# Predictions of a model fitted to DFT for possibly hypothetical materials (not calculations)

When the In₀.₃₇₅Ga₀.₆₂₅P₀.₅Sb₀.₅–Al₀.₆₈₇₅Ga₀.₃₁₂₅As₀.₂₅Sb₀.₇₅ heterointerface, pseudomorphic on InP(110) is calculated with ML-HSE06 with spin–orbit coupling (remark: this method failed a lab check), the hole barrier from In₀.₃₇₅Ga₀.₆₂₅P₀.₅Sb₀.₅ into Al₀.₆₈₇₅Ga₀.₃₁₂₅As₀.₂₅Sb₀.₇₅ is -0.09 eV.

When a (113)-oriented surface of C₁₂Sc₃V₁₁ (space group C2/m) is calculated with ML-r2SCAN, the workfunction is 4.01 eV.

We ran ML-r2SCAN on a MoAl/amorphous HfO₂ gate stack, with 2 interfacial O atoms per nm² (remark: a learned potential made the glass) and found that its unrelaxed work of separation is 2.73 J m⁻².

When AsCoMn₃P₃ (space group Pm) is calculated with ML-r2SCAN, the Drude plasma energy ħΩ_p is 1.84 eV.

We ran ML-r²SCAN+rVV10 with HSE06 band edges on the interface between Al₃Sc (111) and ZnAl₂O₄ (001) and found that its φBn is 1.92 eV.

When amorphous In44Ge30Si17Zn9 oxide is calculated with ML-r2SCAN (remark: a learned potential made the glass), the εs is 11.0.

When Li on Mg's site in MgCaTe2 (space group P3m1) is calculated with ML-r²SCAN+rVV10 with HSE06 band edges (remark: further charges may be stable), the trap level Et − Ev (0/-1) is 0.36 eV.

We ran ML-HSE06 with spin–orbit coupling on the Mg₀.₁₈₇₅Zn₀.₈₁₂₅Te–AlAs heterointerface, pseudomorphic on InAs(110) (remark: this method failed a lab check) and found that its electron barrier from Zn₀.₈₁₂₅Mg₀.₁₈₇₅Te into AlAs is -0.72 eV.